Predictions of a model fitted to DFT for real and hypothetical materials:

[ML-r²SCAN+rVV10] cubic Nb₂FeAu [Fm-3m], (1 1 0) face: work function φ = 4.5 eV
[ML-hybrid DFT (HSE06)] monoclinic zinc oxalate [P2₁/c], point defect N_O (remark: further charges may be stable): ε(−/0) − E_v = 1.9 eV
[ML-DFT (r2SCAN)] monoclinic K₃Sr₅ThF₁₇ [Pm]: estimated band gap = 7.2 eV
[ML-hybrid DFT (HSE06)] K3YF6 [P21/c]: estimated band gap = 8.9 eV
[ML-r²SCAN with HSE06's shift] amorphous aluminum titanium silicon oxynitride (Al₀.₅₃Ti₀.₄₁Si₀.₀₆O₀.₅₄₉N₀.₇₉) (remark: a learned potential made the glass; this method failed a lab check): estimated Tauc bandgap E_g = 3.3 eV
[ML-hybrid DFT (HSE06)] LaMgAsO [P4/nmm], F on O's site (remark: further charges may be stable): ε(0/+) − E_v = 2.0 eV
[ML-r²SCAN+rVV10 with HSE06 band edges] Cmcm ZrSi2(010) on F-43m NbFeSb(110) (remark: this method failed a lab check): n-type SBH = 0.5 eV
[an ML model of a dielectric-dependent hybrid + SOC] Ba₀.₅Pb₀.₅Zr₀.₂₅Ti₀.₇₅O₃/SrHfO₃, coherently strained to (001)-oriented Sr₀.₅Pb₀.₅Hf₀.₇₅Sn₀.₂₅O₃ (remark: this method failed a lab check): valence band offset (first layer relative to the second layer) = 1.1 eV